Neural-network predictions for known or invented materials:

- crystalline W₃AlN₄/a-HfSiO₄, with 7 O/nm² at the interface: ML-r²SCAN (remark: a learned potential made the glass; this method failed a lab check) EWF 5.17 eV
- crystalline MoPd/a-HfO₂, with 2 O/nm² at the interface: ML-r²SCAN (remark: a learned potential made the glass; this method failed a lab check) EWF 4.57 eV
- crystalline Ta₃ZrC₄/a-Al₂O₃: ML-r²SCAN (remark: a learned potential made the glass; this method failed a lab check) EWF 3.80 eV
- W₃Pb/a-SiO₂: ML-r²SCAN (remark: a learned potential made the glass; this method failed a lab check) EWF 4.24 eV